Formula & Space group & System & Method & ΔE for site exchange of a nearby atom pair [eV] \\
\hline
AgO$_6$TaW & P$\bar{3}$1c, trigonal & Ag_W–W_Ag double antisite, charge: 0 & ML-DFT-r2SCAN & 3.71 \\
Ga2GeO4 & Pnma & Ga and Ge on each other's sites, charge: 0 & ML-r2SCAN+U & 1.87 \\
gadolinium molybdate (Gd$_2$Mo$_3$O$_{12}$) & Pbcn, orthorhombic & Mo_Gd–Gd_Mo double antisite, charge: 0 & ML-DFT-r2SCAN & 5.00 \\
WC-type zirconium monotelluride & - & Te_Zr–Zr_Te double antisite, charge: 0 & ML-DFT-r2SCAN & 5.77 \\
silver orthothiophosphate (Ag$_3$PS$_4$) & Pmn2$_1$, orthorhombic & Ag_P–P_Ag double antisite, charge: 0 & ML-DFT-r2SCAN & 3.24 \\
OsO2 & P42/mnm & Os and O on each other's sites, charge: 0 & ML-DFT-r2SCAN & 8.38 \\
As$_3$Ni$_2$ & P$\bar{3}$m1, trigonal & As_Ni–Ni_As double antisite, charge: 0 & ML-DFT-r2SCAN & 2.46 \\
BaGdGe & P$\bar{6}$2m, hexagonal & Ge_Ba–Ba_Ge double antisite, charge: 0 & ML-DFT-r2SCAN & 3.39 \\
MgNi2 & Pnma & Mg and Ni on each other's sites, charge: 0 & ML-DFT-r2SCAN & 0.77 \\
CCr$_2$Pt$_2$ & P6$_3$/mmc, hexagonal & Cr_Pt–Pt_Cr double antisite, charge: 0 & ML-DFT-r2SCAN & 1.63 \\
Au$_4$V & I4/m, tetragonal & single Au ↔ V site swap, charge: 0 & ML-DFT-r2SCAN & 0.56 \\
AsAu$_3$ & Pmmn, orthorhombic & As_Au–Au_As double antisite, charge: 0 & ML-DFT-r2SCAN & 0.82 \\
Ga$_7$Pd$_5$Pt$_7$W$_{21}$ & P4/mcc, tetragonal & Ga_W–W_Ga double antisite, charge: 0 & ML-DFT-r2SCAN & 0.57 \\
magnesium silicon arsenide (MgSiAs$_2$) & I$\bar{4}$2d, tetragonal & Si_Mg–Mg_Si double antisite, charge: 0 & ML-DFT-r2SCAN & 1.75 \\
Ge$_4$Pr$_3$Rh$_3$ & I$\bar{4}$3d, cubic & Rh_Ge–Ge_Rh double antisite, charge: 0 & ML-r2SCAN+rVV10 & 1.57 \\
I$_6$RhSr$_4$ & R$\bar{3}$c, rhombohedral & Rh_Sr–Sr_Rh double antisite, charge: 0 & ML-DFT-r2SCAN & 3.12 \\
Au$_8$Cu$_2$Zn & C2/m, monoclinic & Zn_Au–Au_Zn double antisite, charge: 0 & ML-DFT-r2SCAN & 0.04 \\
O$_5$SnTh$_2$ & P2$_1$/m, monoclinic & Th_O–O_Th double antisite, charge: 0 & ML-DFT-r2SCAN & 9.14 \\
Al$_4$CoPd$_3$ & P2$_1$/m, monoclinic & Co_Pd–Pd_Co double antisite, charge: 0 & ML-DFT-r2SCAN & -0.01 \\
HfMo7 & C222 & Hf and Mo on each other's sites, charge: 0 & ML-DFT-r2SCAN & 0.10 \\
Ga$_2$Ti & Cmcm, orthorhombic & Ga_Ti–Ti_Ga double antisite, charge: 0 & ML-DFT-r2SCAN & 2.12 \\
MnO$_4$Pa & C2/m, monoclinic & Mn_Pa–Pa_Mn double antisite, charge: 0 & ML-r2SCAN+U & 1.86 \\
RuSb3 & Im-3 & Sb and Ru on each other's sites, charge: 0 & ML-DFT-r2SCAN & 3.85 \\
Al$_4$GeMo$_4$Si$_5$W$_3$ & I$\bar{4}$2m, tetragonal & W_Al–Al_W double antisite, charge: 0 & ML-DFT-r2SCAN & 2.08 \\
Co$_{10}$PtZnZr & Fm$\bar{3}$m, cubic & Zr_Pt–Pt_Zr double antisite, charge: 0 & ML-DFT-r2SCAN & 0.68 \\
Pd$_5$Te$_3$ & P$\bar{4}$3m, cubic & Pd_Te–Te_Pd double antisite, charge: 0 & ML-DFT-r2SCAN & 2.10 \\
CaCr$_2$Ru & Pnma, orthorhombic & Cr_Ru–Ru_Cr double antisite, charge: 0 & ML-DFT-r2SCAN & 0.60 \\
Cu$_2$TiZn & Fm$\bar{3}$m, cubic & Zn_Cu–Cu_Zn double antisite, charge: 0 & ML-DFT-r2SCAN & 0.45 \\
Sr2Mg2Se3S & P4bm & S and Se on each other's sites, charge: 0 & ML-DFT-r2SCAN & -0.12 \\
AlCa$_2$CoO$_3$P & P4/nmm, tetragonal & Al_Ca–Ca_Al double antisite, charge: 0 & ML-DFT-r2SCAN & 4.23 \\
In$_4$Mg$_5$ & I4/mmm, tetragonal & Mg_In–In_Mg double antisite, charge: 0 & ML-DFT-r2SCAN & 0.20 \\
IrPtSr$_6$ & Amm2, orthorhombic & Ir_Pt–Pt_Ir double antisite, charge: 0 & ML-DFT-r2SCAN & 0.06 \\